# Neural-network predictions (not first-principles results)

ML-DFT (r2SCAN) run on Ba1 Cu2 O3 (Cmmm, No. 65), at 300 kelvin finished: lattice thermal conductivity κ_l in the c direction = 3.31 W m-1 K-1
ML-r2SCAN+U run on AuV(GeO4)2 (C2/m) finished: F_vib including zero-point energy at 600 K = -26 meV/atom
ML-r2SCAN+rVV10 run on Cu1 S7 Ta2 (Amm2, No. 38) finished: smallest principal plasma frequency = 0.50 eV
ML-DFT (r2SCAN) run on Mn2 Mo1 Zn1 (R3m, No. 160) finished: magnetization M = 0.069 μB per atom